Approximate values from a learned model (not calculations).

Q: What does ML-DFT-r2SCAN give for Al₁₉.₄Ta₁₁.₄Hf₃.₈O₆₅.₃ glass (remark: a learned potential made the glass)?
A: The zero-frequency dielectric constant is 12.7.

Task: estimate the ML-DFT-r2SCAN result for amorphous Ag53W25Sb22 oxide (remark: a learned potential made the glass).
Answer: zero-frequency dielectric constant 16.3

Task: estimate the ML-DFT-r2SCAN result for Zn₂₈Si₆.₅W₆.₁O₅₉.₃ glass (remark: a learned potential made the glass).
Answer: zero-frequency dielectric constant 11.3

Task: estimate the ML-DFT-r2SCAN result for B₂₃.₉Al₁₁.₇Si₇.₈O₃₁.₁N₂₅.₄ glass (remark: a learned potential made the glass).
Answer: zero-frequency dielectric constant 6.00

Q: What does ML-DFT-r2SCAN give for amorphous Si85N15 at 2.651 g/cm³ (remark: a learned potential made the glass)?
A: The zero-frequency dielectric constant is 18.0.

Task: estimate the ML-DFT-r2SCAN result for germanium-arsenic-selenium glass (8 at.% Ge, 47 at.% As and 45 at.% Se) (remark: a learned potential made the glass).
Answer: zero-frequency dielectric constant 11.2

Q: What does ML-DFT-r2SCAN give for lanthanum-silicon-phosphorus glass (43 at.% La, 42 at.% Si and 15 at.% P) (remark: a learned potential made the glass)?
A: The zero-frequency dielectric constant is 21.3.

Task: estimate the ML-DFT-r2SCAN result for (Ca₀.₈₂Zn₀.₁₈)O glass (remark: a learned potential made the glass).
Answer: zero-frequency dielectric constant 13.6

Task: estimate the ML-DFT-r2SCAN result for Zr₂₀.₅Ga₁₅.₄O₆₄.₁ glass (remark: a learned potential made the glass).
Answer: zero-frequency dielectric constant 18.3

Task: estimate the ML-DFT-r2SCAN result for amorphous La85Si15 oxide (remark: a learned potential made the glass).
Answer: zero-frequency dielectric constant 23.5

Task: estimate the ML-DFT-r2SCAN result for Hf₂₆.₄Mg₇.₂La₂.₅O₆₃.₈ glass (remark: a learned potential made the glass).
Answer: zero-frequency dielectric constant 18.6

Task: estimate the ML-DFT-r2SCAN result for Si₁₁.₇Ge₁₀.₅Nb₉.₅O₆₈.₃ glass (remark: a learned potential made the glass).
Answer: zero-frequency dielectric constant 7.21

Q: What does ML-DFT-r2SCAN give for amorphous Si65Na31Ca4 oxynitride with 58% N (remark: a learned potential made the glass)?
A: The zero-frequency dielectric constant is 8.0.

Q: What does ML-DFT-r2SCAN give for tin-tellurium-selenium glass (10 at.% Sn, 14 at.% Te and 76 at.% Se) (remark: a learned potential made the glass)?
A: The zero-frequency dielectric constant is 13.5.

Task: estimate the ML-DFT-r2SCAN result for Si₂₀.₆La₉.₄Ti₄.₉O₆₅.₁ glass (remark: a learned potential made the glass).
Answer: zero-frequency dielectric constant 10.7

Q: What does ML-DFT-r2SCAN give for Na/B-doped SiO₂ glass (14 cation % Na and 10 cation % B) (remark: a learned potential made the glass)?
A: The zero-frequency dielectric constant is 4.49.